Machine-learning estimates, not calculations

β-Si3N4, nearest-neighbor pair of a Li interstitial and a vacant Si site by ML-HSE06 => binding energy (positive if they attract) (between neutral defects) 6.2 eV